Machine-learning estimates, not calculations

a film of hexagonal PtSb(10$\bar{1}$0) on SnSe(010) (Cmcm) was studied in ML-estimated r2SCAN+rVV10 (remark: this method failed a lab check: work of separation), where its W$_{sep}$ equals 0.5 J/m^2.
a film of cubic Ag(100) on tetragonal Cu$_{2}$HgSiTe$_{4}$(001) was studied in ML-estimated r2SCAN+rVV10 (remark: this method failed a lab check: work of separation), where its W$_{sep}$ equals 1 J/m^2.
a film of cubic GaN(110) on cubic Mg$_{2}$Ge(110) was studied in ML-estimated r2SCAN+rVV10, where its W$_{sep}$ equals 2.2 J/m^2.
a film of tetragonal TiAl$_{3}$(112) on cubic TmTl(110) was studied in ML-estimated r2SCAN+rVV10, where its W$_{sep}$ equals 2.2 J/m^2.
F-43m NiMnSb(111) on P4/mmm TaRu(101) was studied in ML-estimated r2SCAN+rVV10, where its W$_{sep}$ equals 3.6 J/m^2.
Within ML-estimated r2SCAN+rVV10, a film of tetragonal Bi$_{2}$O$_{2}$Se(112) on cubic ZnSe(110) is found to have a W$_{sep}$ of 0.5 J/m^2.
a film of tetragonal MgF$_{2}$(100) on tetragonal InGaSb$_{2}$(100) [zincblende (110)] was studied in ML-estimated r2SCAN+rVV10, where its W$_{sep}$ equals 0.2 J/m^2.
a film of orthorhombic Ti$_{3}$B$_{4}$(001) on cubic SnTe(100) was studied in ML-estimated r2SCAN+rVV10 (remark: this method failed a lab check: work of separation), where its W$_{sep}$ equals 2.1 J/m^2.